# Predictions of a model fitted to DFT for materials that may not exist (not simulated directly)

ZnGaAlS2Se2 (P1, No. 1)
functional: ML-r²SCAN and r²SCAN+rVV10
low-frequency dielectric constant: 8.5

neodymium iron garnet (Nd3Fe5O12), neutral neodymium monovacancy, Nd-rich
functional: ML-DFT-r2SCAN
defect formation energy: 12.55 eV

Na2InSbSe4 (P2/m, No. 10)
functional: ML-DFT-r2SCAN
ε∞: 8.8

K2BaBe2F8 (R-3m, No. 166)
functional: ML-DFT-HSE06
estimated E_gap: 9.78 eV

P63/mcm Zr5Ge3(10-10) on P-3m1 CaMg2Bi2(10-11)
functional: ML-r²SCAN+rVV10 with HSE06 band edges
remark: this method failed a lab check
ΦBn: 0.31 eV

BaLa6O4(PO4)4 (P-1, No. 2)
functional: ML-DFT-HSE06
low-frequency dielectric constant: 15.8

Y5Si3 on ZnO(000-1)
functional: ML-DFT-r2SCAN
γ_int: -4.83 J m-2

GeSeS (Pnna, No. 52)
functional: ML-DFT-r2SCAN
estimated E_gap: 2.05 eV

Al2InSbTe6As4 (R3, No. 146)
functional: ML-r²SCAN+rVV10
average electron effective mass: 0.39 m_e

SnWO4 (Pbcn, No. 60), (110) slab
functional: ML-r²SCAN+rVV10
E_surf: 0.34 J m-2

PoSb2S4 (R-3m)
functional: ML-r²SCAN and r²SCAN+rVV10
ε∞: 17.6

BaSm2Se4 (Pnma, No. 62)
functional: ML-r²SCAN+rVV10
modulus of rigidity (G): 28.0 GPa

La2In9Ni2Ir3Au2 (Cm, No. 8)
functional: ML-DFT-r2SCAN
unscreened plasma frequency ωp from the r²SCAN functional: 3.55 eV

InAs0.875Sb0.125/In0.1875Al0.8125As0.3125Sb0.6875 interface, (001) orientation, at the in-plane lattice constant of InAs
functional: ML-HSE06 + SOC
remark: this method failed a lab check
conduction band step from InAs0.875Sb0.125 to In0.1875Al0.8125As0.3125Sb0.6875: 1.32 eV

Sr3H6Se4S2O24 (P1, No. 1)
functional: ML-DFT-r2SCAN
mh: 21.3 m_e

amorphous 32.6Al2O3-18.9B2O3-30.3MgO-18.2ZnO (mol%)
functional: ML-r²SCAN with HSE06's shift
remark: a learned potential made the glass; this method failed a lab check
estimated optical band gap Eg from the Tauc plot: 4.96 eV

6H-SiC(0001) covered by TiPt3
functional: ML-r²SCAN with HSE06 band edges
remark: this method failed a lab check
ΦBn: 1.64 eV

Mg(0001)/monolayer Bi2Te3 junction
functional: ML-r²SCAN+rVV10
energy per unit area to separate the interface into unrelaxed slabs: 0.68 J m-2

Zr5Hg2In (I4/mmm, No. 139)
functional: ML-DFT-HSE06
estimated E_gap: 0.00 eV

interface between Ru3Ti and HfO2, with 7 O/nm² at the interface
functional: ML-DFT-r2SCAN
remark: a learned potential made the glass
work per unit area to separate the interface without relaxation: 3.25 J m-2

K2Ca6Si4O15 (P2/c, No. 13), phosphorus incorporated on the silicon sublattice, in the growth that favours it most
functional: ML-r²SCAN with HSE06 band edges
remark: further charges may be stable
defect formation energy at mid-gap: 0.02 eV

a-Si7Ge5Te57Se31
functional: ML-DFT-r2SCAN
remark: a learned potential made the glass
ε(0): 20.9

Ba0.5Pb0.5HfO3/Ba0.5Pb0.5Hf0.5Ti0.5O3 interface, (001) orientation, at the in-plane lattice constant of GdScO3
functional: an ML model of a dielectric-dependent hybrid + SOC
remark: this method failed a lab check
valence band step from Ba0.5Pb0.5Hf0.5Ti0.5O3 to Ba0.5Pb0.5HfO3: 0.02 eV

Mn10Ge5S12O8 (C2), at 300 K
functional: ML-DFT-r2SCAN
monoisotopic lattice thermal conductivity: 2.13 W/m-K